Surrogate-model predictions for possibly hypothetical materials

With ML-r2SCAN with HSE06's shift, we obtain for glassy Te-Sb-Se (34 at.% Sb and 22 at.% Se, balance Te) (remark: a learned potential made the glass; this method failed a lab check) an estimated Tauc gap of 0.78 eV.
Calculations on 2L-CaB2S2H10 with ML-r2SCAN+rVV10 (remark: this method failed a lab check) yield a work of separation of 0.245 J/m².
With ML-r²SCAN, we obtain for hexagonal scandium tin nitride (Sc2SnN) (space group P6_3/mmc) a resistivity at 300 K of 17.5 μΩ cm.
Calculations on AgTa0.75Nb0.25O3/KTaO3, pseudomorphic on Y0.5Bi0.5Al0.25Sc0.75O3(001) with an ML model of a dielectric-dependent hybrid + spin-orbit coupling (remark: this method failed a lab check) yield a hole barrier from the first layer into the second of 0.80 eV.
Calculations on glassy silicon aluminum calcium oxide (Si0.49Al0.42Ca0.09O1.7) with ML-r2SCAN+rVV10 (remark: a learned potential made the glass) yield a Young's modulus of 85 GPa.
With ML-r²SCAN, we obtain for monoclinic francium cesium mercury fluoride (FrCs7Hg6F20) (space group P2_1) a shear modulus of 10.6 GPa.
Calculations on orthorhombic titanium silicide (Ti2Si3) (space group Pmmn) with ML-r²SCAN yield an estimated band gap of 0.00 eV.
With ML-r²SCAN, we obtain for a (131) slab of monoclinic iridium silicide (Ir5Si3) (space group Cm) a work function of 5.10 eV.
With ML-r²SCAN, we obtain for orthorhombic Sc-Mg-In compound Sc6Mg5In (space group Cmmm) a plasma frequency of 2.95 eV.
With ML-r²SCAN, we obtain for the monoclinic Ti-Al-Zn-Pt compound Ti7AlZn12Pt4(101) surface (space group Pm) a surface energy of 1.64 J/m².
With ML-r²SCAN, we obtain for the tetragonal Sn-Mn-Al compound Sn2MnAl(112) surface (space group I4/mmm) a work function of 4.23 eV.
With ML-r²SCAN, we obtain for monoclinic thallium hafnium nitride (TlHf2N3) (space group P2_1/m) a static permittivity of 35.1.
With ML-r2SCAN+rVV10, we obtain for the Os(0001)–single-layer GaSe interface a unrelaxed work of separation of 0.99 J/m².
Calculations on antisite Sb on the Cs sublattice (Sb_Cs) in tetragonal cesium potassium calcium antimonide (CsKCa2Sb2) (space group P4mm) (in the growth limit that most favours this defect) with ML-r2SCAN+rVV10 with HSE06 band edges (remark: further charges may be stable) yield a formation energy with Fermi level in mid gap of 1.78 eV.
With ML-r2SCAN+rVV10, we obtain for the Td-MoTe2–single-layer PdS2 interface a unrelaxed work of separation of 0.28 J/m².
With ML-HSE06 + spin-orbit coupling, we obtain for GaAs0.3125P0.6875/Al0.25Ga0.75As, pseudomorphic on InP(001) (remark: this method failed a lab check) an electron barrier from the first layer into the second of 0.00 eV.